Rough figures, taken from calculations and perturbed at random

Formula  Symmetry  Case  Method  Remark  Result
wurtzite AlN  -  diffusing In interstitials in the +1 charge state  approximate HSE06  r2SCAN's barrier changed by +0.47 eV from the smaller supercell to the larger, so it may not be converged in the cell's size  migration barrier (within the (0 0 1) plane) 0.39 eV
bixbyite In2O3  -  nearest-neighbor pair of a Hf atom occupying an In site and Hf substituting for In  approximate HSE06  -  binding energy for E_F pinned at the host's own trapped hole's level -0.02 eV
2H-WS2  -  nitrogen at a sulfur site beside substitutional carbon on the sulfur sublattice  approximate HSE06  C_S–N_S(-2) has its parts in two layers  -1/-2 charge-state transition energy above the VBM 1.33 eV
c-Si  -  nearest-neighbor pair of an O_i interstitial and Al on the Si site  approximate HSE06  -  neutral binding energy 0.27 eV
4H-SiC  -  C on Si's site next to interstitial H  approximate HSE06  -  transition level above valence band (+1/0) 1.58 eV
h-BN  P63/mmc  Mg in place of one B atom paired with Mg substituting for B  approximate HSE06  Mg_B–Mg_B can rearrange into a lower defect  E(0/-2) − E_VBM 3.43 eV
polar orthorhombic HfO2  -  Al on Hf's site next to Sr on Hf's site  approximate HSE06  the host may rearrange around Al_Hf–Sr_Hf(-1)  transition level above valence band (-1/-3) 1.73 eV
α-quartz SiO2  -  Mg on Si's site next to Sn on Si's site  approximate HSE06  the host may rearrange around Mg_Si–Sn_Si(0)  transition level above valence band (0/-1) 3.25 eV
crystalline InGaZnO4, with Ga and Zn ordered in rows  -  Li_Zn-F_i complex  approximate HSE06  Li_Zn–F_i can rearrange into a lower defect  depth of the -1/-2 level below the CBM 1.3 eV
NiSi2  Fm-3m  O_int, fluorite-type  approximate r2SCAN  -  migration barrier (in all three dimensions) 1.17 eV
HfZrO4  Pc  substitutional Sr on the Hf site with the W-on-Hf substitution as its nearest neighbour, an ordered alloy  approximate HSE06  some electrons of Sr_Hf–W_Hf(-6) may be the host's own; Sr_Hf–W_Hf(-6) may not be converged; some electrons of W_Hf(-4) may be the host's own  defect-pair binding energy for Sr_Hf(-2) + W_Hf(-4) → Sr_Hf–W_Hf(-6) -0.33 eV
wurtzite GaN  -  B_Ga-In_Ga complex  approximate HSE06  -  ε(+1/0) referenced to the valence band edge 0.37 eV
zinc-blende InP  F-43m  complex of Se at a P site and Sn in place of one In atom  approximate HSE06  -  binding energy (positive if they attract) (Fermi level at the valence band's top) -1.15 eV
rutile TiO2  -  Cl_O-V_O pair in the +3 charge state  approximate r2SCAN  -  long-range migration barrier (in all three dimensions) 1.82 eV
Ag  Fm-3m  H migration by the interstitial mechanism, fcc  approximate r2SCAN  -  activation energy for migration (in all three dimensions) 0.25 eV
wurtzite BeO  -  complex of substitutional Li on the Be sublattice and the Be vacancy  approximate HSE06  Li_Be–v_Be(+2) can rearrange into a lower defect; the host may rearrange around Li_Be–v_Be(+2); Li_Be–v_Be can rearrange into a lower defect  binding energy for Li_Be(+1) + v_Be(+1) → Li_Be–v_Be(+2) 0.45 eV